ML estimates for materials that may not exist.

monoclinic La$_{2}$CdZrO$_{6}$ (P2$_{1}$/c) by ML-GW (G₀W₀@r²SCAN) -> predicted band gap 5.77 eV
orthorhombic B$_{2}$SbP (Pmc2$_{1}$) by ML-HSE -> predicted band gap 1.03 eV
MnTl8NiF12 (R-3c) by ML-HSE -> predicted band gap 3.43 eV
SnClF3 (Cmc21) by ML-HSE06+D3 -> predicted band gap 4.42 eV
cubic cadmium(II) bromide (Fd-3m) by ML-HSE -> predicted band gap 3.86 eV
orthorhombic PdRhO$_{3}$ (Cmmm) by ML-HSEsol -> predicted band gap 0.00 eV
tetragonal Sr$_{4}$Au$_{2}$Cr$_{3}$O$_{8}$Se$_{2}$ (I4/mmm) by ML-HSE -> predicted band gap 0.38 eV
Li2Th3GaSiSe8 (P1) by ML-HSE -> predicted band gap 1.83 eV
C22H28LiS2O10 (P-1) by ML-HSE -> predicted band gap 3.30 eV
orthorhombic C$_{10}$H$_{16}$Br$_{3}$HgN (Pmn2$_{1}$) by ML-HSE -> predicted band gap 3.75 eV
monoclinic GaSb$_{2}$Te (C2/m) by ML-HSE -> predicted band gap 0.14 eV
BaNb2TeO8 (P3m1) by ML-HSE -> predicted band gap 3.61 eV
monoclinic K$_{2}$MnNb$_{2}$Al$_{2}$O$_{11}$ (C2/c) by ML-HSE -> predicted band gap 3.67 eV
triclinic In$_{3}$Ga$_{3}$SSe$_{5}$Cl$_{6}$ (P-1) by ML-HSE -> predicted band gap 2.74 eV
tetragonal LiSr$_{2}$CuN$_{2}$ (P4$_{2}$/mnm) by ML-GW (G₀W₀@r²SCAN) -> predicted band gap 1.23 eV
Mg6Fe3Sb (P21/m) by ML-HSE -> predicted band gap 0.00 eV
Mg8Hg8Cd15ZnSe32 (P-4) by ML-HSEsol -> predicted band gap 1.53 eV
orthorhombic Zr$_{2}$PtBi$_{3}$ (Pnnm) by ML-HSE -> predicted band gap 0.00 eV
monoclinic Y$_{6}$PdSe$_{5}$ (C2/m) by ML-HSE -> predicted band gap 0.00 eV
tetragonal K$_{2}$MoI$_{6}$ (I4/mmm) by ML-HSE -> predicted band gap 0.45 eV
Mg5MnSb4 (P3m1) by ML-HSE -> predicted band gap 0.74 eV
triclinic Cs$_{4}$LiNb$_{2}$AgF$_{12}$ (P-1) by ML-HSE -> predicted band gap 2.10 eV
monoclinic Si$_{14}$H$_{12}$BF$_{2}$PO$_{2}$ (Cc) by ML-HSE -> predicted band gap 2.97 eV
monoclinic IrMo$_{15}$O$_{32}$ (Cm) by ML-HSE06+D3 -> predicted band gap 0.87 eV